Rough figures, taken from calculations and perturbed at random.

Question: For C_Ge or C_Si at the Si0.75Ge0.25/Si(110) interface (1.19×10¹⁴ per cm²) (remark: the alloy is an ordered stand-in), what is the segregation energy E_seg from the Si0.75Ge0.25 interior in approximate r²SCAN? Answer: about -0.05 eV.
For reference, the approximate HSE pair binding energy for Al_{Hf}′ + Mg_{Hf}′′ ⇌ (Al_{Hf}-Mg_{Hf})′′′ (energy cost of separating the pair) for Al on Hf's site next to Mg on Hf's site in HfZrO4 (Pc, an ordered alloy) is -0.33 eV.
For phosphorus substituted for antimony at the interface of InAs grown on GaSb(001) (0.66×10¹⁴ per cm²), the segregation energy E_seg from the GaSb interior at the approximate r²SCAN level of theory is about -0.1 eV.
The short answer is that the approximate r²SCAN pair binding energy for Mg_{Hf}^× + Y_{Hf}′ ⇌ (Mg_{Hf}-Y_{Hf})′ (energy cost of separating the pair) for Y_{Hf}-Mg_{Hf} in ZrHfO4 (Pc, No. 7, an ordered alloy) (remark: Mg_Hf–Y_Hf can rearrange into a lower defect; the host may rearrange around Mg_Hf(0)) is 1.09 eV.
When Sn_{Zn}-Cu_{Zn} in wurtzite ZnO (P6_3mc, No. 186) is treated with approximate HSE, the pair binding energy for p-type limit, EF = Ev (energy cost of separating the pair) is about -0.2 eV.
